Machine-learning estimates for real and hypothetical materials (not calculations)

With ML-r2SCAN + spin-orbit coupling, we obtain for AgIn(SiO3)2 [R-3] a valence spin splitting coefficient α of 0.000 eV Å.
With ML-r2SCAN + spin-orbit coupling, we obtain for K2Pd(SCP)4 [P21/c] a valence spin splitting coefficient α of 0.000 eV Å.
With ML-r2SCAN + spin-orbit coupling, we obtain for K3IBr2 [Imm2] a valence spin splitting coefficient α of 0.084 eV Å.
With ML-r2SCAN + spin-orbit coupling, we obtain for C11H11CaBrS7 [P-1] a valence spin splitting coefficient α of 0.000 eV Å.
Calculations on C14Li11KO4 [Cc] with ML-r2SCAN + spin-orbit coupling yield a valence spin splitting coefficient α of 0.009 eV Å.
With ML-r2SCAN + spin-orbit coupling, we obtain for K2SrI4 [Pbam] a valence spin splitting coefficient α of 0.000 eV Å.
Calculations on AgAl2Se3I [Cm] with ML-r2SCAN + spin-orbit coupling yield a valence spin splitting coefficient α of 0.154 eV Å.
With ML-r2SCAN + spin-orbit coupling, we obtain for TlScMo2O8 [P-3m1] a valence spin splitting coefficient α of 0.000 eV Å.